ML-DFT-r2SCAN predicts that Hf4Ir3Pd [Pm] has a luminous transmittance of a 10 nm thick film of 25.9 %. ML-DFT-r2SCAN predicts that FeLa2NiSi2 [P3m1] has a luminous transmittance of a 10 nm thick film of 30.9 %. ML-r2SCAN+rVV10 gives NbTe5Ti6 [C2/m] a luminous transmittance of a 10 nm thick film of 31.0 %. ML-DFT-r2SCAN gives Y3Mg3RhZn2 [P-62m] a luminous transmittance of a 10 nm thick film of 33.8 %. ML-DFT-r2SCAN predicts that AgCd3HfNi2Zr2 [C2] has a luminous transmittance of a 10 nm thick film of 21.0 %. ML-DFT-r2SCAN predicts that GaGe14As [F-43m] has a luminous transmittance of a 10 nm thick film of 30.3 %. ML-DFT-r2SCAN predicts that AuGe15Ta48 [P1] has a luminous transmittance of a 10 nm thick film of 19.3 %. ML-r2SCAN+rVV10 gives AsGaY2 [Cmcm] a luminous transmittance of a 10 nm thick film of 33.8 %. ML-DFT-r2SCAN predicts that Ca2CuNa3Te4Zr2 [P6_3/mmc] has a luminous transmittance of a 10 nm thick film of 58.3 %. ML-DFT-r2SCAN gives AlPd9Zn2 [P4/mmm] a luminous transmittance of a 10 nm thick film of 19.5 %. ML-DFT-r2SCAN predicts that Sr2Ni4GaSi3 [P-4m2] has a luminous transmittance of a 10 nm thick film of 37.9 %. ML-DFT-r2SCAN predicts that Ag5Hf4Ir [C2/m] has a luminous transmittance of a 10 nm thick film of 25.5 %.